Estimates, from a fitted model

# ML-estimated melting temperature [K]; ML-estimated Youngs modulus [GPa]; ML-estimated shear modulus μ [GPa]; ML-estimated linear thermal expansion coefficient [×10⁻⁶ K⁻¹]; ML-estimated energy of formation [eV per atom]
Si<sub>4</sub>Rb<sub>10</sub>O<sub>13</sub> = 1262, 45, 17, 21.7, -2.5
Ni<sub>2</sub>Ba = 1161, 51, 19, 14.7, -0.06
NiH2 = 902, 160, 60, 15.5, 0.01
NaSi<sub>3</sub> = 936, 66, 27, 14.2, -0.02
BaPdBr<sub>4</sub> = 827, 20, 7.4, 22.8, -1.5
BiSeCl = 804, 32, 13, 20.4, -0.67
PrHo3Se6 = 1825, 80, 31, 12.2, -2.1
Bi2Mo2Pd3 = 1169, 90, 31, 12.1, -0.13
BaCo<sub>0.88</sub>Ni<sub>0.12</sub>S<sub>2</sub> = 1515, 67, 26, 14.9, -1.4
Tb<sub>9</sub>Ir<sub>4</sub>In<sub>5</sub> = 1539, 90, 33, 11.2, -0.73
CsTcO<sub>4</sub> = 816, 19, 7.7, 43.4, -1.8
AuCuGa<sub>2</sub>S<sub>4</sub> = 1308, 79, 30, 7.4, -0.65
SrBe<sub>3</sub>ClF<sub>7</sub> = 1029, 65, 26, 16.7, -3.5
ZrP1.4Se0.495Te0.005 = 1805, 170, 70, 9.9, -1.2
KScTe2 = 1449, 49, 20, 19.3, -1.4
K<sub>9</sub>La<sub>3</sub>Ce<sub>2</sub>Br<sub>24</sub> = 897, 23, 9, 26.9, -2.2
YTiPd<sub>11</sub> = 1640, 160, 56, 12.0, -0.42
Sn2Si3I20 = 417, 12, 4.7, 31.0, -0.38
Y26Mo8In9 = 1476, 100, 39, 10.0, -0.33
Cs<sub>3</sub>GdI<sub>6</sub> = 914, 14, 5.2, 32.5, -1.7
ScBSe<sub>3</sub> = 1261, 57, 22, 11.0, -1.0
RhAu2 [P63/mmc] = 1510, 140, 49, 12.1, 0.09
CuBF<sub>5</sub> = 646, 40, 16, 19.5, -2.5
Cd7H12Cl2 = 519, 32, 12, 25.7, -0.09